| formula | symmetry | system | method | remark | result |
|---|---|---|---|---|---|
| tin molybdenum oxide Sn2MoO4 | P4/nmm | - | ML-r2SCAN+rVV10 | - | predicted E_gap 0.00 eV |
| calcium aluminum vanadium oxide Ca2AlVO5 | Cm | O vacancy hopping, ion charge: -2, path: the easiest | ML-r2SCAN+U on a learned potential's paths | - | migration barrier Em 0.70 eV |
| amorphous SiO2/HfO2 with an oxide layer of 50% Mg and 50% Ta | - | - | ML-r²SCAN | a learned potential made the glass; this method failed a lab check; the HfO2 is largely crystalline | ΔVt -0.162 V |
| Tl (0001) bonded to Li3PO4 (110) | - | - | ML-r2SCAN+rVV10 | this method failed a lab check | work of separation W_sep 0.29 J/m^2 |
| Y3Au2Ga9 | Immm | (103) surface | ML-r²SCAN | - | surface energy γ 0.95 J/m^2 |
| PdPS in bilayer form | - | - | ML-r2SCAN+rVV10 | this method failed a lab check | ideal work of separation 0.440 J/m^2 |
| hafnium phosphide Hf2P | P42/mnm | (100) slab | an ML model of the study of adsorption in HSE06+D4 (starting from r2SCAN's structures) | - | H adsorption energy (HSE06+D4) -1.44 eV |
| yttrium copper oxide YCuO2 | P63/mmc | Zn-for-Cu substitution (Zn_Cu) | ML-r2SCAN with HSE06 band edges | further charges may be stable | acceptor level (-/0) above Ev 2.66 eV |
| radium chromium ruthenium oxide RaCrRuO6 | P-31c | - | ML-PBEsol+U | without LO-TO splitting | maximum zone-center phonon frequency (no LO-TO splitting) 698 1/cm |
| CdCu2SiTe2Se2 | Fmm2 | P-for-Si substitution (P_Si) | ML-r2SCAN+rVV10 with HSE06 band edges | further charges may be stable | acceptor level (-/0) above Ev 0.98 eV |
| PtRhIn | F-43m | - | ML-r²SCAN | - | Drude plasma energy ħΩ_p 6.03 eV |
| Cmcm HfSi2(010) on Ia-3 In2O3(100) | - | - | ML-r2SCAN+rVV10 | this method failed a lab check | work of separation W_sep 2.68 J/m^2 |
| Y3Ga4Se | R-3m | (10-14) surface | ML-r²SCAN | - | surface energy γ 1.00 J/m^2 |
| Fd-3m Lu2Sn2O7(110) on P63/mmc CaIn2P2(10-10) | - | - | ML-r2SCAN+rVV10 with HSE06 band edges | - | valence band offset Ev(film) − Ev(substrate) -3.90 eV |
| strontium zirconium iridium oxide Sr8ZrIr7O24 | I4/m | (110) slab | ML-r²SCAN | - | surface energy γ 1.36 J/m^2 |
| Fe2SrOTe2(011) | Pmmn | from the bulk band edges | ML-r²SCAN | - | VBM depth below vacuum 4.43 eV |
| GaSiGeAsO6 | C2 | - | ML-r2SCAN+rVV10 | - | formation energy per atom -2.00 eV/atom |
| cobalt aluminum iridium oxide Co2Al5IrO12 | P-1 | (011) slab | ML-r²SCAN | - | surface energy γ 1.70 J/m^2 |
| zirconium thallium carbide | R-3m | - | ML-r²SCAN | - | shear modulus 80 GPa |
| magnesium selenide MgSe2 | C2/m | (001) slab, from the bulk band edges | ML-r2SCAN+rVV10 | - | VBM depth below vacuum 5.41 eV |
| orthorhombic LaGaO3 (110) grown on trigonal La2O3 (0001) | - | - | ML-r2SCAN+rVV10 with HSE06 band edges | - | valence band offset Ev(film) − Ev(substrate) -0.55 eV |
| indium lead sulfide In2Pb3S2 | Fddd | - | ML-r2SCAN+rVV10 | - | predicted E_gap 0.00 eV |
| manganese chromium molybdenum oxide Mn7Cr3Mo4O20 | P-1 | - | ML-r2SCAN+U | - | shear modulus 70 GPa |
| indium aluminum arsenide In8AlAs9 | Cmc21 | - | ML-r2SCAN+rVV10 | - | effective mass of holes 0.53 m₀ |